Machine-learning estimates, not calculations

HfZrO4 [Pc], 1NN complex of substitutional Sc on the Hf site with Zr substituting for Hf, an ordered alloy / surrogate HSE06 / binding energy (positive if they attract) (between neutral defects) 0.03 eV
2H-WS2 [P63/mmc], extra H atom between lattice sites adjacent to Y occupying one W site / estimated HSE06 / binding energy with the Fermi level at the conduction band's bottom 0.75 eV
cuprite Cu2O, Al_Cu-Ni_i pair / estimated HSE06 (remark: shallow levels aren't counted) / energy of the +2/+1 transition above the valence band top 0.83 eV
Sc2O3, interstitially diffusing Cu, q = +1, bixbyite / ML-predicted r2SCAN / migration barrier 0.89 eV
sinoite (Si2N2O), F_O-Li_i pair / ML-predicted HSE06 / binding energy with the Fermi level at the conduction band's bottom -0.13 eV
wurtzite AlN, Cl occupying one N site immediately neighbouring Be on the Al sublattice / ML-estimated HSE06 (remark: shallow levels aren't counted) / ε(+1/-1) referenced to the valence band edge 5.32 eV
tetragonal ZrO2, interstitial C atom carrying total charge -2 / estimated r2SCAN / migration barrier 1.48 eV
zinc-blende ZnSe, one Cu atom in an interstitial position adjacent to the N_Se substitutional defect / surrogate HSE06 / complex binding energy for total charge 0 0.92 eV
α-quartz SiO2, Be on Si's site next to interstitial H / ML-HSE06 / energy lowering upon pairing, Be_Si(-1) + H_i(+1) → Be_Si–H_i(0) 2.51 eV
diamond-cubic Ge [Fd-3m], Sn-on-Ge substitution adjacent to F at an interstitial site / ML-predicted HSE06 / reaction energy gain for Sn_Ge(0) + F_i(+1) → Sn_Ge–F_i(+1) -0.02 eV
hafnon, HfSiO4, C(i) carrying total charge +2 / ML-HSE06 / migration energy 1.59 eV
4H-SiC [P63mc], Li_C-N_i pair / ML-estimated HSE06 / binding energy of the 0 complex 2.76 eV
YF3 [Pnma], migration of interstitial Co, orthorhombic, charge +2 / ML-HSE06 / migration barrier 1.73 eV
bixbyite In2O3, substitutional Ca on the In sublattice paired with a Zr atom occupying an In site / ML-estimated HSE06 (remark: shallow levels aren't counted) / ε(+1/0) above the valence band maximum 0.32 eV
zinc-blende ZnTe, interstitial Hf with charge +4 / ML-estimated r2SCAN / long-range migration barrier 1.65 eV
α-Al2O3, N_O-Te_O pair / surrogate HSE06 / fixed-charge binding energy for N_O(0) + Te_O(+1) → N_O–Te_O(+1) 1.62 eV
bulk 2H-WSe2, Si_W substitution next to Sn replacing a W atom / ML-HSE06 (remark: shallow levels aren't counted) / transition level above valence band (0/-1) 0.22 eV
monoclinic HfO2, Fe at a Hf site paired with the Hf vacancy / surrogate HSE06 / fixed-charge binding energy (q = -1) 0.44 eV
α-quartz GeO2 [P3121], nearest-neighbor pair of Ta replacing a Ge atom and I in place of one O atom / ML-HSE06 (remark: shallow levels aren't counted) / location of ε(+2/+1) above the valence band edge 3.81 eV
wurtzite GaN, nearest-neighbor pair of a N vacancy and Na on the Ga site / ML-HSE06 (remark: shallow levels aren't counted) / transition level above valence band (+1/-1) 1.31 eV
tetragonal SrTiO3, Zr substituting for Sr in the first coordination shell of Cu at an interstitial site / ML-estimated HSE06 (remark: shallow levels aren't counted) / +4/+3 level, VBM-referenced 1.47 eV
InP [F-43m], N interstitial, q = +2, zinc-blende / ML-estimated r2SCAN / hopping barrier for long-range diffusion 1.51 eV
cubic BN, C on B's site next to interstitial Co / estimated HSE06 (remark: shallow levels aren't counted) / ε(+3/+2) − E_V 1.05 eV
CdTe [F-43m], Sn_Cd bound to a nearest-neighbour Cd vacancy in the 0 charge state, zinc-blende / ML-estimated r2SCAN / migration energy 1.46 eV
rhombohedral LaAlO3 [R-3c], complex of fluorine at an oxygen site and a chromium atom at an interstitial site / ML-predicted HSE06 / neutral-state association energy 0.71 eV
CuAu-type InGaAs2, Mn_Ga substitution paired with a Na atom occupying a Ga site, an ordered alloy / estimated HSE06 (remark: shallow levels aren't counted) / ε(0/-1) measured down from the conduction band edge 0.48 eV
molybdenite (MoS2) [P63/mmc], 1NN complex of P occupying one Mo site with a single I atom replacing S / surrogate HSE06 / fixed-charge binding energy (q = 0) 0.77 eV
fluorite CeO2, complex of a single Na interstitial and Si occupying one Ce site at nearest-neighbour separation / estimated HSE06 / association energy for Si_Ce(+1) + Na_i(+1) → Si_Ce–Na_i(+2) 0.52 eV
ordered crystalline indium gallium zinc oxide [P2/m, monoclinic], interstitial vanadium diffusion, q=+2 / estimated HSE06 hybrid DFT / migration barrier 1.21 eV
β-Ga2O3, Be on Ga's site next to Re on Ga's site / ML-predicted HSE06 / energy lowering upon pairing, Be_Ga(-1) + Re_Ga(+3) → Be_Ga–Re_Ga(+2) 1.32 eV
rock-salt MgO, B_Mg-Cr_i complex / estimated HSE06 (remark: shallow levels aren't counted) / position of the +2/+1 level above the VBM 3.74 eV
bcc Ta, vacancy-mediated In_Ta (V_Ta partner) / ML-predicted r2SCAN / hopping barrier for long-range diffusion 1 eV